Surrogate-model predictions for possibly hypothetical materials:

ML-r²SCAN run on Sr2Fe3Zn5 (space group Ibam) finished: intensity reflection coefficient at 633 nm = 60.0 %
ML-r²SCAN run on Sr2MgCu2Zn (space group Ibam) finished: intensity reflection coefficient at 633 nm = 71.7 %